rhombohedral CuInSn2 in R3m, #160 by ML-DFT (r2SCAN) -> minimum unscreened plasma energy over polarizations 6.5 eV
hexagonal Hf2Nb6Fe9Ni7 in P63/mmc, #194 by ML-DFT (r2SCAN) -> density 9 g/cm3
rhombohedral NH4Cu2(GaO3)F2 in R3, #146 by ML-r²SCAN+rVV10 and r²SCAN -> integrated molar absorption coefficient of the strongest IR band 2808 km/mol
Sr3In(ScO3)3 in R-3 by ML-DFT (r2SCAN) -> cohesion energy 6.1 eV/atom